Calculated results with some random noise added

compound	space group	case	theory	remark	result
wurtzite GaN	P63mc	B on the Ga sublattice and the C_Ga substitutional defect on neighbouring sites	approximate HSE06	-	energy lowering upon pairing, B_Ga(0) + C_Ga(+1) → B_Ga–C_Ga(+1) 0.61 eV
c-Si	-	P at a Si site paired with S on the Si site	approximate HSE06	-	binding energy associated with P_Si(+1) + S_Si(0) → P_Si–S_Si(+1) 1.17 eV
monoclinic HfO2	-	C_O-C_O complex	approximate HSE06	C_O–C_O(+6) may not be converged; a level of C_O–C_O may be missing	binding energy (positive if they attract) (C_O(+3) + C_O(+3) → C_O–C_O(+6)) 1.91 eV
Hf0.5Zr0.5O2 in hafnia's polar orthorhombic form, with Hf and Zr in alternate (001) planes	-	Y in place of one Zr atom beside a C atom occupying an O site	approximate HSE06	C_O–Y_Zr(+5) has rearranged away from the named sites; C_O–Y_Zr(+5) may not be converged; the host may rearrange around C_O(+6); C_O(+6) may not be converged	binding energy (positive if they attract) (C_O(+6) + Y_Zr(-1) → C_O–Y_Zr(+5)) 1.12 eV
β-Si3N4	-	B on the Si site paired with P on the Si site	approximate HSE06	-	binding energy (positive if they attract) (B_Si(-1) + P_Si(+1) → B_Si–P_Si(0)) 0.28 eV
2H-WSe2	-	complex of Mo replacing a W atom and a missing Se atom	approximate HSE06	-	binding energy (positive if they attract) (Mo_W(0) + v_Se(0) → Mo_W–v_Se(0)) -0.25 eV
zinc-blende GaAs	-	first-neighbour pair formed by C occupying one As site and the As monovacancy	approximate HSE06	v_As can rearrange into a lower defect	complex binding energy, C_As(-1) + v_As(-1) → C_As–v_As(-2) -0.41 eV
monoclinic ZrO2	-	carbon atom occupying an oxygen site paired with nitrogen in place of one oxygen atom	approximate HSE06	a level of C_O–N_O may be missing	complex binding energy, C_O(+3) + N_O(-1) → C_O–N_O(+2) 2.88 eV
rhombohedral LaAlO3	R-3c	nearest-neighbour pair of the H_i defect and a vacancy left by a missing Al atom	approximate HSE06	-	pair binding energy at total charge -2 2.25 eV
β-Ga2O3	-	C substituting for O in the first coordination shell of a single Li atom replacing Ga	approximate HSE06	C_O–Li_Ga(0) has rearranged away from the named sites	neutral complex dissociation energy 3.82 eV
InGaZnO4	P2/m	Mg on Zn's site next to a vacancy of In, an ordered alloy	approximate HSE06	Mg_Zn–v_In(-2) can rearrange into a lower defect; Mg_Zn–v_In can rearrange into a lower defect	binding energy associated with Mg_Zn(0) + v_In(-2) → Mg_Zn–v_In(-2) 0.34 eV
low quartz (SiO2)	-	C on O's site next to a vacancy of O	approximate HSE06	C_O–v_O(+2) has rearranged away from the named sites; the host may rearrange around C_O–v_O(+2); a lower state of C_O–v_O(+2) may be missing; C_O–v_O(+2) may not be converged	binding energy of the pair in charge state +2 1.01 eV
rutile GeO2	-	nearest-neighbour pair of the Sb-on-Ge substitution and a single Si atom replacing Ge	approximate HSE06	-	binding energy with the Fermi level at mid-gap 0.35 eV
4H-SiC	P63mc	B on C's site next to vanadium (V, which isn't a vacancy) on Si's site	approximate HSE06	-	complex binding energy for EF at the CBM (positive if bound) -1.44 eV
sapphire (Al2O3)	-	nearest-neighbor pair of F on the O site and C replacing an O atom	approximate HSE06	C_O–F_O(+5) may not be converged; the host may rearrange around C_O–F_O(+5); C_O(+4) may not be converged	binding energy (positive if they attract) (C_O(+4) + F_O(+1) → C_O–F_O(+5)) -1.25 eV
antiferrodistortive SrTiO3	-	Nb at a Ti site beside a Mg_Ti substitution	approximate HSE06	sensitive to the host's soft mode; the perfect host can distort, which the reference lacks; the host may rearrange around Mg_Ti(0)	binding energy (positive if they attract) (between neutral defects) 2.32 eV
α-CaF2	-	extra F atom between lattice sites in the first coordination shell of a single La atom replacing Ca	approximate HSE06	-	energy released by the reaction La_Ca(+1) + F_i(0) → La_Ca–F_i(+1) 0.22 eV
2H-MoS2	P63/mmc	Nb_Mo substitution next to a Mo vacancy	approximate HSE06	-	stabilization energy of the pair in Nb_Mo(-1) + v_Mo(0) → Nb_Mo–v_Mo(-1) 0.28 eV
hexagonal La2O3	-	Si on the La sublattice and one Ge atom in place of a host La atom side by side	approximate HSE06	-	energy lowering upon pairing, Ge_La(+1) + Si_La(+1) → Ge_La–Si_La(+2) 0.4 eV
bixbyite In2O3	Ia-3	N on O's site next to interstitial H	approximate HSE06	N_O–H_i(+4) may not be converged	energy gain upon N_O(+3) + H_i(+1) → N_O–H_i(+4) -0.74 eV
Si2N2O	Cmc21	1NN complex of a single Al atom replacing Si with substitutional F on the O site	approximate HSE06	-	energy released by the reaction Al_Si(-1) + F_O(+1) → Al_Si–F_O(0) 1.54 eV
zinc-blende ZnTe	-	nearest-neighbour pair of Cl occupying one Te site and Cl on the Te sublattice	approximate HSE06	the host may rearrange around Cl_Te–Cl_Te(-2); the host may rearrange around Cl_Te(-1)	complex binding energy for total charge -2 -0.29 eV
cubic Y2O3	Ia-3	nearest-neighbour configuration of one Al atom in place of a host Y atom and a vacancy on the O sublattice	approximate HSE06	-	charge-conserving binding energy for Al_Y(-1) + v_O(-1) → Al_Y–v_O(-2) 0.38 eV
HfSiO4	I41/amd	Ti on Hf's site next to a vacancy of Hf	approximate HSE06	the host may rearrange around Ti_Hf–v_Hf(+1); the host may rearrange around v_Hf(+1)	binding energy (positive if they attract) (Ti_Hf(0) + v_Hf(+1) → Ti_Hf–v_Hf(+1)) 0.85 eV